Estimated by a model fitted to DFT

Q: What does estimated r2SCAN+rVV10 give for Ag(100) [Fm-3m] deposited on Cu2CdGeTe4(001) [I-42m] (remark: this method failed a lab check: work of separation)?
A: The work of separation W_sep is 1.04 J m-2.

Q: What does estimated r2SCAN+rVV10 give for LaNi2(100) [Fd-3m] deposited on Y3TaO7(010) [C222_1] (remark: this method failed a lab check: work of separation)?
A: The work of separation W_sep is 2.19 J m-2.

Task: estimate the estimated r2SCAN+rVV10 result for Fm-3m Al(111) on P42/mnm MnF2(110) (remark: this method failed a lab check: work of separation).
Answer: work of separation W_sep 0.86 J m-2

Q: What does estimated r2SCAN+rVV10 give for ZrSi2(021) [Cmcm] deposited on Ni3Si(111) [Pm-3m]?
A: The work of separation W_sep is 3.38 J m-2.

Q: What does estimated r2SCAN+rVV10 give for Mg(0001) [P6_3/mmc] deposited on NbAs2(20-1) [C2/m]?
A: The work of separation W_sep is 1.85 J m-2.

Task: estimate the estimated r2SCAN+rVV10 result for Hf(10-11) [P6_3/mmc] deposited on Ti2N(210) [P4_2/mnm].
Answer: work of separation W_sep 3.98 J m-2

Task: estimate the estimated r2SCAN+rVV10 result for Cu3Sn(021) [Pmmn] deposited on TaN(100) [Fm-3m].
Answer: work of separation W_sep 1.72 J m-2

Q: What does estimated r2SCAN+rVV10 give for LaRh(010) [Cmcm] deposited on LaOCl(001) [P4/nmm] (remark: this method failed a lab check: work of separation)?
A: The work of separation W_sep is 0.63 J m-2.

Task: estimate the estimated r2SCAN+rVV10 result for GaSe(0001) [P-6m2] deposited on SrGa2Te4(110) [Cccm].
Answer: work of separation W_sep 0.21 J m-2

Q: What does estimated r2SCAN+rVV10 give for TiCoSb(110) [F-43m] deposited on Ge(100) [Fd-3m]?
A: The work of separation W_sep is 2.48 J m-2.

Q: What does estimated r2SCAN+rVV10 give for LaRh(001) [Cmcm] deposited on RuAl(111) [Pm-3m]?
A: The work of separation W_sep is 3.69 J m-2.

Task: estimate the estimated r2SCAN+rVV10 result for Ce(111) on ZrN(110) (rock salt structure) (remark: this method has passed no lab check, and failed one on pairs that react).
Answer: work of separation W_sep 3.3 J m-2

Task: estimate the estimated r2SCAN+rVV10 result for LaAlO3(01-12) [R-3c] deposited on LuN(100) [Fm-3m].
Answer: work of separation W_sep 1 J m-2

Q: What does estimated r2SCAN+rVV10 give for Nb3B2(100) [P4/mbm] deposited on CuAl(11-2) [C2/m]?
A: The work of separation W_sep is 4.11 J m-2.

Q: What does estimated r2SCAN+rVV10 give for Pm-3m TmAu(110) on Pa-3 PdAs2(100)?
A: The work of separation W_sep is 2.41 J m-2.

Q: What does estimated r2SCAN+rVV10 give for Pca21 Bi2MoO6(100) on I4/mmm Sr2TiO4(001)?
A: The work of separation W_sep is 0.89 J m-2.

Task: estimate the estimated r2SCAN+rVV10 result for BeO(10-10) [P6_3mc] deposited on Ag2GeO3(010) [P2_12_12_1].
Answer: work of separation W_sep 1.28 J m-2

Task: estimate the estimated r2SCAN+rVV10 result for Rb2HgO2(001) [I4/mmm] deposited on InGaAs2(001) [P-4m2] [zincblende (100)].
Answer: work of separation W_sep 0.64 J m-2

Task: estimate the estimated r2SCAN+rVV10 result for Hf2Si(211) [I4/mcm] deposited on ZrRh3(100) [Pm-3m].
Answer: work of separation W_sep 5.08 J m-2

Task: estimate the estimated r2SCAN+rVV10 result for TmAu(110) [Pm-3m] deposited on Pt(111) [Fm-3m].
Answer: work of separation W_sep 4.37 J m-2

Q: What does estimated r2SCAN+rVV10 give for TiSi(110) [Pnma] deposited on Tm(0001) [P6_3/mmc]?
A: The work of separation W_sep is 2.98 J m-2.

Q: What does estimated r2SCAN+rVV10 give for SrMg(100) [Pm-3m] deposited on BaMgF4(010) [Cmc2_1] (remark: this method failed a lab check: work of separation)?
A: The work of separation W_sep is 0.62 J m-2.

Q: What does estimated r2SCAN+rVV10 give for I41/amd HfSiO4(110) on Fm-3m CrN(100)?
A: The work of separation W_sep is 1.32 J m-2.

Task: estimate the estimated r2SCAN+rVV10 result for Bi4Se3(0001) [R-3m] deposited on Bi2O2Te(101) [I4/mmm] (remark: this method failed a lab check: work of separation).
Answer: work of separation W_sep 0.35 J m-2